(13-1)-oriented LiAlAg2Br6 surface [#9]; ML-r²SCAN+rVV10; ionization potential (IP): 6.63 eV
cubic InP(110)/chalcopyrite AgAlTe2(101) heterointerface; ML-r²SCAN+rVV10 with HSE06 band edges; band offset VBM(film) − VBM(substrate): -0.13 eV
Cs3YFeSb [#46]; ML-DFT-HSE06; estimated band gap: 0.25 eV
film of monoclinic Cu2SiSe3(010) on InSe(0001) (P6_3/mmc); ML-r²SCAN+rVV10 (remark: this method failed a lab check); W_sep: 0.18 J m-2